# Learned estimates of DFT results for possibly hypothetical materials (not calculations)

ML-r2SCAN+rVV10 with HSE06 band edges gives Pm-3m LaAlO3(110) on R-3m Ba2PCl(0001) a VBO (LaAlO3 relative to Ba2PCl) of -3.18 eV.
ML-r2SCAN+rVV10 with HSE06 band edges gives the β-ZrMo2O8(001)/cubic TlBr(110) interface, lattice match 3 a VBO (ZrMo2O8 relative to TlBr) of -2.75 eV.
ML-r2SCAN+rVV10 with HSE06 band edges gives the orthorhombic Rb2P3(111)/hexagonal Si3N4(10-10) interface a VBO (Rb2P3 relative to Si3N4) of 1.86 eV.
ML-r2SCAN+rVV10 with HSE06 band edges gives the orthorhombic As2O5(110)/cubic ScPdSb(110) interface a VBO (As2O5 relative to ScPdSb) of -3.60 eV.
ML-r2SCAN+rVV10 with HSE06 band edges gives the cubic Ca3BiN(110)/palmierite-type Ba3V2O8(01-12) interface a VBO (Ca3BiN relative to Ba3V2O8) of 5.08 eV.
ML-r2SCAN+rVV10 with HSE06 band edges gives the trigonal Te(10-10)/cubic Mg2Sn(111) interface a VBO (Te relative to Mg2Sn) of -0.43 eV.
ML-r2SCAN+rVV10 with HSE06 band edges gives the fluorite CaF2(110)/cubic Ar(100) interface a VBO (CaF2 relative to Ar) of 2.25 eV.
ML-r2SCAN+rVV10 with HSE06 band edges predicts that I-42d CuGaTe2(110) on Pm-3m CsPbF3(100) has a VBO (CuGaTe2 relative to CsPbF3) of 0.86 eV.
ML-r2SCAN+rVV10 with HSE06 band edges gives the rhombohedral ZnCO3(10-14)/hexagonal WSe2(0001) interface a VBO (ZnCO3 relative to WSe2) of -3.25 eV.
ML-r2SCAN+rVV10 with HSE06 band edges gives the orthorhombic InS(010)/rhombohedral BaTiO3(11-20) interface a VBO (InS relative to BaTiO3) of 2.16 eV.
ML-r2SCAN+rVV10 with HSE06 band edges predicts that the cubic PbS(111)/γ-Li3PO4(110) interface, lattice match 2 has a VBO (PbS relative to Li3PO4) of 3.58 eV.
ML-r2SCAN+rVV10 with HSE06 band edges gives the tetragonal Cs2HgO2(110)/cubic Mg2Sn(110) interface a VBO (Cs2HgO2 relative to Mg2Sn) of -3.03 eV.
ML-r2SCAN+rVV10 with HSE06 band edges predicts that C2/c Y2MoO6(100) on Pbca HfO2(010), fit 2 has a VBO (Y2MoO6 relative to HfO2) of 0.93 eV.
ML-r2SCAN+rVV10 with HSE06 band edges predicts that the cubic Ar(111)/trigonal SiO2(10-11) interface, lattice match 3 has a VBO (Ar relative to SiO2) of -0.04 eV.
ML-r2SCAN+rVV10 with HSE06 band edges gives Pnma MoO3(100) on Fd-3m Si(100) a VBO (MoO3 relative to Si) of -2.40 eV.
ML-r2SCAN+rVV10 with HSE06 band edges predicts that the monoclinic As2Te3(201)/rhombohedral RbSmO2(0001) interface (remark: 4f levels left out) has a VBO (As2Te3 relative to RbSmO2) of 0.13 eV.
ML-r2SCAN+rVV10 with HSE06 band edges predicts that Fm-3m KBr(100) on P213 FeSi(110) has a VBO (KBr relative to FeSi) of -2.29 eV.
ML-r2SCAN+rVV10 with HSE06 band edges predicts that the rhombohedral InSe(0001)/tetragonal CuGaSe2(101) interface has a VBO (InSe relative to CuGaSe2) of -0.24 eV.
ML-r2SCAN+rVV10 with HSE06 band edges predicts that the tetragonal PrOBr(001)/orthorhombic PtO2(100) interface (remark: 4f levels left out) has a VBO (PrOBr relative to PtO2) of -0.47 eV.
ML-r2SCAN+rVV10 with HSE06 band edges predicts that the trigonal La2O3(01-11)/hexagonal AgCoO2(0001) interface has a VBO (La2O3 relative to AgCoO2) of -1.81 eV.
ML-r2SCAN+rVV10 with HSE06 band edges gives the orthorhombic BiVO4(001)/hexagonal BeO(11-20) interface a VBO (BiVO4 relative to BeO) of 0.30 eV.
ML-r2SCAN+rVV10 with HSE06 band edges predicts that P42/nmc ZrO2(100) on Pm-3m ScF3(110), fit 3 has a VBO (ZrO2 relative to ScF3) of 2.59 eV.
ML-r2SCAN+rVV10 with HSE06 band edges predicts that the orthorhombic SrZrO3(001)/tetragonal MgSiAs2(110) interface has a VBO (SrZrO3 relative to MgSiAs2) of -3.27 eV.
ML-r2SCAN+rVV10 with HSE06 band edges predicts that the cubic CaO(100)/monoclinic ScAl3N4(010) [wurtzite (11-20)] interface has a VBO (CaO relative to ScAl3N4) of -0.97 eV.
ML-r2SCAN+rVV10 with HSE06 band edges predicts that Fm-3m Mg2Sn(111) on P-4m2 HgCdTe2(100) [zincblende (110)] has a VBO (Mg2Sn relative to HgCdTe2) of 0.79 eV.
ML-r2SCAN+rVV10 with HSE06 band edges gives the orthorhombic Na2S5(110)/rhombohedral Ga2O3(0001) interface a VBO (Na2S5 relative to Ga2O3) of 1.74 eV.
ML-r2SCAN+rVV10 with HSE06 band edges gives the cubic C(100)/rock-salt TmN(100) interface (remark: 4f levels left out) a VBO (C relative to TmN) of -0.90 eV.
ML-r2SCAN+rVV10 with HSE06 band edges gives the perovskite CaSnO3(010)/trigonal GeO2(10-10) interface, lattice match 2 a VBO (CaSnO3 relative to GeO2) of 0.94 eV.
ML-r2SCAN+rVV10 with HSE06 band edges gives R-3c ZnCO3(10-14) on Cmcm CaSO4(100) a VBO (ZnCO3 relative to CaSO4) of 0.77 eV.
ML-r2SCAN+rVV10 with HSE06 band edges gives R-3m RbSmO2(0001) on Ia-3 AgSbF6(110) (remark: 4f levels left out) a VBO (RbSmO2 relative to AgSbF6) of 2.42 eV.
ML-r2SCAN+rVV10 with HSE06 band edges predicts that the trigonal MgBe2N2(10-11)/chalcopyrite AgInTe2(110) interface has a VBO (MgBe2N2 relative to AgInTe2) of -0.42 eV.
ML-r2SCAN+rVV10 with HSE06 band edges gives the A-type Nd2O3(01-11)/rhombohedral MgPSe3(0001) interface (remark: 4f levels left out) a VBO (Nd2O3 relative to MgPSe3) of 0.50 eV.